Estimated by a model fitted to DFT

P-3m1 PtSe2(0001) on P63/mmc Ru(10-10)
functional: ML-predicted r²SCAN+rVV10
work of interfacial separation: 2.13 J m⁻²

NaCl (110) covered by TmAu (110)
functional: ML-predicted r²SCAN+rVV10
remark: this method failed a lab check: work of separation
work of interfacial separation: 0.68 J m⁻²

LiAlSi (100) covered by ZnCr2O4 (100)
functional: ML-predicted r²SCAN+rVV10
work of interfacial separation: 3.06 J m⁻²

YOF (0001) covered by Sr3V2O8 (0001)
functional: ML-predicted r²SCAN+rVV10
work of interfacial separation: 0.42 J m⁻²

CuInS2 (101) covered by Au (110)
functional: ML-predicted r²SCAN+rVV10
remark: this method failed a lab check: work of separation
work of interfacial separation: 1.25 J m⁻²

Sc2O2S (0001) covered by NbO (100)
functional: ML-predicted r²SCAN+rVV10
remark: this method failed a lab check: work of separation
work of interfacial separation: 2.33 J m⁻²

C-type Pr2O3 (110) covered by ScPt (110)
functional: ML-predicted r²SCAN+rVV10
remark: this method failed a lab check: work of separation
work of interfacial separation: 1.53 J m⁻²

P4/nmm Ta2Se(001) on Pm-3m CuAu3(110)
functional: ML-predicted r²SCAN+rVV10
work of interfacial separation: 0.95 J m⁻²